Estimated by a model fitted to DFT

Calculations on the Ca–Se complex (Ca_Y–Se_O) in cubic Y₂O₃ with ML-estimated HSE06 yield a pairing energy (E_F at the CBM, positive means attraction) of 0.19 eV. Calculations on the Cu–vacancy complex (Cu_Zr–V_O) in HfZrO₄ [Pc, No. 7] (atomically ordered alloy) with ML-HSE06 (remark: shallow levels aren't counted) yield a (+2/+1) defect level above the top of the valence band of 0.63 eV. With ML-predicted HSE06, we obtain for interstitial Cr next to interstitial Cr in diamond cubic Si [Fd-3m] a pairing energy (E_F at midgap, positive means attraction) of 0.26 eV. Calculations on the P–Y complex (P_N–Y_Si) in β-Si₃N₄ with ML-HSE06 yield a pairing energy (E_F at the VBM, positive means attraction) of 3.5 eV. Calculations on C interstitial migration in ZnSe [F4̄3m, No. 216] (zinc-blende, charge state +2) with ML-predicted r²SCAN yield a migration barrier of 0.89 eV. Calculations on Be on Hf's site next to interstitial H in monoclinic HfO2 [P21/c] with estimated HSE06 (remark: shallow levels aren't counted) yield a (-1/-3) defect level above the top of the valence band of 4.82 eV. Calculations on Sn on Al's site next to Zn on Al's site in wurtzite AlN [P63mc] with ML-predicted HSE06 yield a pairing energy (Sn_Al′ + Zn_Al′ → (Sn_Al-Zn_Al)′′, positive means attraction) of -0.31 eV. Calculations on Se on N's site next to interstitial K in wurtzite GaN [P63mc] with ML-HSE06 yield a pairing energy (Se_N• + Kᵢ• → (Se_N-Kᵢ)••, positive means attraction) of -0.41 eV. Calculations on the In–Sb complex (In_Si–Sb_C) in 4H-SiC with surrogate HSE06 yield a pairing energy (In_Si′ + Sb_C• → (In_Si-Sb_C)×, positive means attraction) of 0.32 eV. With surrogate HSE06, we obtain for the O–Mn complex (O_As–Mnᵢ) in cubic GaAs a pairing energy (E_F at the VBM, positive means attraction) of -0.08 eV. With ML-HSE06, we obtain for the Sn–Co complex (Sn_C–Coᵢ) in cubic diamond (C) a pairing energy (E_F at the CBM, positive means attraction) of 1.23 eV. Calculations on the Ag–C complex (Ag_Ti–Cᵢ) in tetragonal SrTiO₃ with surrogate HSE06 (remark: shallow levels aren't counted) yield a (+3/+1) defect level above the top of the valence band of 1.04 eV. Calculations on the S–vacancy complex (S_O–V_Al) in alpha-Al₂O₃ with ML-estimated HSE06 (remark: shallow levels aren't counted) yield a (+5/+4) defect level below the bottom of the conduction band of 8.03 eV. With surrogate HSE06, we obtain for the Be–Ga complex (Be_Zr–Ga_Zr) in monoclinic ZrO₂ (remark: shallow levels aren't counted) a (0/-1) defect level below the bottom of the conduction band of 4.2 eV. Calculations on the Ge–Y complex (Ge_In–Y_In) in bixbyite In₂O₃ with estimated HSE06 yield a pairing energy (Ge_In• + Y_In× → (Ge_In-Y_In)•, positive means attraction) of 0.08 eV. Calculations on Ca on In's site next to Mg on In's site in zinc-blende InP [F-43m] with ML-predicted HSE06 (remark: shallow levels aren't counted) yield a (-1/-2) defect level above the top of the valence band of 0.3 eV. Calculations on the C–W complex (C_O–W_Ti) in rutile (TiO₂) with ML-HSE06 yield a pairing energy (neutral defects, positive means attraction) of 1.87 eV. Calculations on the Ga–Cr complex (Ga_Si–Crᵢ) in zinc-blende SiGe [F4̄3m, No. 216] (atomically ordered alloy) with estimated HSE06 yield a pairing energy (neutral defects, positive means attraction) of 1.31 eV. Calculations on vacancy-mediated Br diffusion on the O sublattice in ZrSiO₄ [I4₁/amd, No. 141] (zircon-type, charge state +1) with ML-r²SCAN yield a migration barrier of 3.96 eV. Calculations on interstitial H next to interstitial Li in 2H-MoS2 [P63/mmc] with ML-predicted HSE06 (remark: shallow levels aren't counted) yield a (+2/0) defect level above the top of the valence band of 0.44 eV. With ML-estimated HSE06, we obtain for the B–Mn complex (B_Si–Mn_Hf) in HfSiO₄ [I4₁/amd, No. 141] (remark: shallow levels aren't counted) a (+1/0) defect level above the top of the valence band of 0.92 eV. With surrogate HSE06, we obtain for the Br–H complex (Br_Ge–Hᵢ) in Ge-I a pairing energy (E_F at the VBM, positive means attraction) of 1 eV. Calculations on the In–Ta complex (In_Si–Ta_Si) in sinoite (Si₂N₂O) with ML-estimated HSE06 yield a pairing energy (neutral defects, positive means attraction) of 4.29 eV. With surrogate r²SCAN, we obtain for Ru interstitial migration in BAs [F4̄3m, No. 216] (zinc-blende, charge state +2) a migration barrier of 2.43 eV. With ML-estimated HSE06, we obtain for interstitial C next to interstitial Li in alpha-quartz SiO2 [P3221] (remark: shallow levels aren't counted) a (+3/+2) defect level above the top of the valence band of 1.07 eV. With ML-predicted r²SCAN, we obtain for vacancy-mediated Sn diffusion on the Si sublattice in NiSi [Pnma, No. 62] (orthorhombic) a migration barrier of 1.98 eV. Calculations on F on O's site next to Se on O's site in rutile SnO2 [P42/mnm] with ML-HSE06 yield a pairing energy (F_O• + Se_O•• → (F_O-Se_O)•••, positive means attraction) of -0.41 eV. Calculations on Sn interstitial migration in LaAlO₃ [R3̄c, No. 167] (rhombohedral, charge state 0) with surrogate r²SCAN yield a migration barrier of 0.94 eV. Calculations on the C–Mn complex (C_Ga–Mn_Ga) in beta-Ga₂O₃ with ML-HSE06 (remark: shallow levels aren't counted) yield a (+3/+2) defect level above the top of the valence band of 0.68 eV. With estimated r²SCAN, we obtain for Pt migration by the vacancy mechanism in Ag [Fm-3m] (fcc, on Ag's site, paired with a vacancy of Ag) a migration barrier of 0.89 eV. Calculations on Ar interstitial migration in InGaZnO₄ [P2/m, No. 10] (ordered crystalline, charge state 0) with ML-HSE06 yield a migration barrier of 0.96 eV. With ML-predicted HSE06, we obtain for the B–C complex (B_La–C_La) in hexagonal La₂O₃ (remark: shallow levels aren't counted) a (-3/-5) defect level above the top of the valence band of 4.44 eV.